Surrogate-model predictions

Q: What does ML-HSE06 give for one Mg atom in place of a host Ga atom and a vacancy on the Ga sublattice on neighbouring sites in wurtzite GaN (remark: shallow levels aren't counted)?
A: The +1/0 ionization level above the VBM is 0.59 eV.

Task: estimate the ML-predicted HSE06 result for Fe on Hf's site next to interstitial O in monoclinic HfO2 (remark: shallow levels aren't counted).
Answer: (-3/-4) level measured from the valence band maximum 3.82 eV

Task: estimate the estimated HSE06 result for As on O's site next to N on O's site in theta-Al2O3 (remark: shallow levels aren't counted).
Answer: +4/+3 level, VBM-referenced 0.36 eV

Task: estimate the ML-predicted HSE06 result for an extra H atom between lattice sites adjacent to a single Ge atom replacing B in h-BN (remark: shallow levels aren't counted).
Answer: 0/-2 ionization level above the VBM 5.13 eV

Q: What does ML-predicted HSE06 give for the Mo_Ga substitutional defect and the Fe-on-Ga substitution side by side in beta-Ga2O3 (remark: shallow levels aren't counted)?
A: The +1/0 level, VBM-referenced is 3.05 eV.

Q: What does estimated HSE06 give for the first-neighbour pair formed by Nb on the Al sublattice and C occupying one Al site in zinc-blende AlAs (F-43m) (remark: shallow levels aren't counted)?
A: The +3/+2 charge-state transition energy above the VBM is 0.24 eV.

Task: estimate the ML-HSE06 hybrid DFT result for a vanadium-for-Si substitution neighboring Li at an interstitial site in 4H-SiC (remark: shallow levels aren't counted).
Answer: (+2/+1) charge transition level above the VBM 0.63 eV

Q: What does ML-predicted HSE06 give for an interstitial O atom adjacent to substitutional Br on the O site in HfZrO4 (Pc) (an ordered alloy) (remark: shallow levels aren't counted)?
A: The -1/-3 level relative to the VBM is 5.13 eV.